## NpO2(CO3) [Imm2], barium dopant on a neptunium site (BaNp)
an ML model of the study of a defect (r2SCAN, against HSE06's band edges, with one trapped carrier's self-interaction removed) results
remark: further charges may be stable
formation energy of the defect with the Fermi level at mid-gap, under growth conditions that favour it: 4.58 eV

## BeCaTe2 [Pmn21], tellurium self-interstitial (Te_i), Δμ at the growth limit of lowest defect ΔHf
ML-r2SCAN+rVV10 with HSE06 band edges results
remark: further charges may be stable
defect formation energy at mid-gap: 1.46 eV

## Mg2CdTe3 [Cmc21], lithium dopant on a magnesium site (LiMg)
an ML model of the study of a defect (r2SCAN+rVV10, against HSE06's band edges, with one trapped carrier's self-interaction removed) results
remark: further charges may be stable
formation energy of the defect with the Fermi level at mid-gap, under growth conditions that favour it: 0.15 eV

## ordered CaSe0.25S0.75 [P2/c], selenium-on-sulfur antisite defect (SeS), Δμ at the growth limit of lowest defect ΔHf
ML-r2SCAN with HSE06 band edges results
remark: further charges may be stable
defect formation energy at mid-gap: 0.02 eV

## LuVO4 [I41/amd], lanthanum dopant on a vanadium site (La_V), Δμ at the growth limit of lowest defect ΔHf
ML-r2SCAN with HSE06 band edges results
remark: further charges may be stable
defect formation energy at mid-gap: 4.65 eV

## Cu2CdGeTe2S2 [C2], aluminum dopant on a germanium site (AlGe), Δμ at the growth limit of lowest defect ΔHf
ML-r2SCAN with HSE06 band edges results
remark: further charges may be stable
defect formation energy at mid-gap: 0.64 eV

## ordered In0.75Al0.25Sb [I-42m], manganese dopant on an aluminum site (MnAl), Δμ at the growth limit of lowest defect ΔHf
ML-r2SCAN+rVV10 with HSE06 band edges results
remark: further charges may be stable
defect formation energy at mid-gap: 0.47 eV

## ordered In0.5Al0.5P [I-42d], silicon dopant on an aluminum site (SiAl)
an ML model of the study of a defect (r2SCAN, against HSE06's band edges, with one trapped carrier's self-interaction removed) results
remark: further charges may be stable
formation energy of the defect with the Fermi level at mid-gap, under growth conditions that favour it: 0.08 eV

## La2S2Te [I4/mmm], lanthanum vacancy (VLa), Δμ at the growth limit of lowest defect ΔHf
ML-r2SCAN with HSE06 band edges results
remark: further charges may be stable
defect formation energy at mid-gap: 1.73 eV

## CdGaSbSe [R3m], Ti on Cd's site, in the growth that favours it most
ML-r2SCAN+rVV10 with HSE06 band edges results
remark: further charges may be stable
defect formation energy at mid-gap: 1.51 eV

## HgZn2Se3 [Cc], interstitial Zn, in the growth that favours it most
ML-r2SCAN+rVV10 with HSE06 band edges results
remark: further charges may be stable
defect formation energy at mid-gap: 1.54 eV

## CoSbO2Cl [Cmcm], chlorine vacancy (VCl), Δμ at the growth limit of lowest defect ΔHf
ML-r2SCAN with HSE06 band edges results
remark: further charges may be stable
defect formation energy at mid-gap: 1.11 eV